# A fitted model's guesses for known or invented materials (not first-principles results)

ML-DD-r2SCANH with spin-orbit coupling predicts that CsMg2GaTe4 (space group I-42m) has a predicted energy band gap of 2.8 eV. ML-r2SCAN meta-GGA gives HoYS3 (space group Pnma) a hole effective mass of 0.7 mₑ. ML-r2SCAN meta-GGA predicts that Sc2AsS (space group P4/nmm) has a bulk modulus B0 of 97 GPa. an ML model of a dielectric-dependent hybrid with spin–orbit coupling gives a β-Al1.25In0.5Ga0.25O3/β-Ga0.75Al1.25O3 heterostructure on β-Al0.5Ga1.5O3(001) (remark: this method failed a lab check) a ΔEv (β-Al1.25In0.5Ga0.25O3 relative to β-Al1.25Ga0.75O3) of 0.2 eV. ML-r2SCAN meta-GGA predicts that the OsB2–diamond(111) interface has an areal energy density of the interface of 3.6 J/m². ML-r2SCAN+U gives the (010) surface of AlNbO4 (space group C2/m) (from the bulk band edges) an E_vac − E_VBM of 7.6 eV. ML-r2SCAN+rVV10 gives Li6Ba2Mg (space group C2/m) a shear modulus of 6 GPa. ML-r2SCAN meta-GGA predicts that an amorphous SiO2–HfO2 dielectric stack incorporating a layer of P–V–O with cation fractions of 50% P and 50% V (remark: a learned potential made the glass; this method failed a lab check; the HfO2 is largely crystalline) has a Vt shift of -0.39 V. ML-r2SCAN meta-GGA predicts that glassy Bi2O3/SiO2-doped MgO (6.4 mol% Bi2O3 and 6.4 mol% SiO2) (remark: a learned potential made the glass) has a dielectric constant κ (static) of 12. ML-r2SCAN meta-GGA gives a neutral Te monovacancy in YCu3Te3 (space group R-3) (at the Te-rich extreme) a defect formation energy of 2.7 eV. ML-HSE06 hybrid DFT gives the (10-11) surface of InSiS3 (space group P-31m) (from the bulk band edges) an E_vac − E_VBM of 6.6 eV. ML-r2SCAN meta-GGA gives Cu and Ni on each other's sites in ZrCuNi7O10 (space group Cm) (charge: 0) a swap energy ΔE_swap for two nearby atoms of 0.0 eV. ML-HSE06 hybrid DFT predicts that a substitutional N impurity at the O site in La2SiO5 (space group P21/c) (remark: further charges may be stable) has an acceptor ionization energy (0/-1) of 2.1 eV. ML-r2SCAN meta-GGA gives Y12PtMg45 (space group I-43d) a shear modulus of 22 GPa. ML-r2SCAN with HSE06 band edges gives the Nb4N5–SiGe(110) interface (remark: this method failed a lab check) an electron barrier height of 0.8 eV. ML-r2SCAN+rVV10 gives HfSn2Ge2PbO12 (space group C2221) a bulk modulus B0 of 204 GPa. ML-r2SCAN meta-GGA predicts that Tl2HgCdScTa3O14 (space group C2/c) has an electronic part of the relative permittivity at the r²SCAN level of 5.8. ML-HSE06 hybrid DFT gives KMg4AsP2 (space group P4/mmm) a predicted energy band gap of 1.9 eV. ML-r2SCAN meta-GGA predicts that SbO(AsO4) (space group P212121) (temperature: 300 K) has a lattice thermal conductivity κ_pure of isotopically pure material of 6 W/(m·K). ML-r2SCAN meta-GGA gives amorphous Zr50Ta35Ni15 oxide (remark: a learned potential made the glass) a dielectric constant κ (static) of 21. ML-r2SCAN+U gives Ni2Lu2O5 (space group P-1) a formation enthalpy of -2.6 eV atom⁻¹. ML-revTPSS predicts that VCrMn2Fe2Ge2 (space group R3m) has a predicted energy band gap of 0.0 eV. ML-HSE06 hybrid DFT predicts that the (11-23) surface of BaTiF6 (space group R-3m) (from the bulk band edges) has an E_vac − E_VBM of 10.5 eV. ML-r2SCAN with HSE06's shift predicts that amorphous Si84La16 oxynitride with 5% N (remark: a learned potential made the glass; this method failed a lab check) has a predicted band gap energy by the Tauc method of 6.2 eV.